Surrogate-model predictions for known or invented materials (not simulated directly):

When the (001) surface of RhZn3As3 [P1] is calculated with ML-r2SCAN+rVV10, the electron work function is 4.84 eV.
We ran ML-r2SCAN+rVV10 on BiCsGeTe3 [No. 11] (remark: without LO-TO splitting) and found that its highest-frequency Γ mode without LO–TO splitting is 176 cm-1.
When the (20-3) facet of Sc2Y [No. 8] is calculated with ML-r2SCAN, the electron work function is 3.26 eV.
When MnO8SbSi [No. 20] is calculated with ML-r2SCAN+rVV10, the hole mass is 4.8 mₑ.
When the ZnxCd1−xSe (x = 0.5625)/AlAs1−xSbx (x = 0.6875) interface on InAs(110) is calculated with ML-HSE06+SOC (remark: this method failed a lab check), the valence-band edge of Zn0.5625Cd0.4375Se above that of AlAs0.3125Sb0.6875 is -1.00 eV.
When NiRaS2 [No. 63] is calculated with ML-GW (G₀W₀@r2SCAN), the estimated E_gap is 1.03 eV.
We ran ML-r2SCAN on BLaO8SiY2 [No. 2] and found that its hole mass is 7.3 mₑ.
When the (11-23) surface of Ba2Zr7O16 [R-3] is calculated with an ML model of the study of adsorption in HSE06+D4 (starting from r2SCAN's structures), the E_ads(F) from HSE06+D4 is 1.10 eV.
We ran ML-r2SCAN on amorphous W51B36Si7Mo6 (remark: a learned potential made the glass) and found that its density (d) is 14.34 g/cm³.
When C17H19ClN2O3 [No. 5] is calculated with ML-r2SCAN+rVV10, the electron band mass is 7.6 mₑ.
When CFKO3Sr [No. 187] is calculated with ML-r2SCAN, the εs is 7.3.
When BeCd2STe2 [No. 36] is calculated with ML-r2SCAN+rVV10, the average LTC at room temperature excluding isotope scattering, from r2SCAN Boltzmann transport calculations is 4.2 W m-1 K-1.